Machine-learning estimates for real and hypothetical materials:

## Nd₂Si₂O₇(0 1 0) slab in Pnma, from the bulk band edges
ML-HSE06 results
remark: 4f levels left out
E_vac − E_VBM: 5.73 eV

## Sr2HfTe2S2 in P21/m, (101) surface, from the bulk band edges
ML-HSE06 results
E_vac − E_VBM: 4.99 eV

## MgZrTeO₆(10-10) slab in P-31c, from the bulk band edges
ML-HSE06 results
E_vac − E_VBM: 8.03 eV

## AlTaO₄(4 0 -1) slab in C2/m, from the bulk band edges
ML-r²SCAN results
E_vac − E_VBM: 7.72 eV